Nb$_4$C$_2$BiAs(10-11) surface (space group P-6m2) by ML-r²SCAN → work function 3.9 eV
Mg$_2$ScMoO$_6$ (space group P1) by ML-r²SCAN+U → mean electron effective mass 4 m_e
Zn$_2$SiS$_4$(110) surface (space group I-4) by ML-r²SCAN+rVV10 → ionization energy 6.5 eV
SnS2 (space group Pbca), (001) surface by ML-r²SCAN → ionization energy 6.1 eV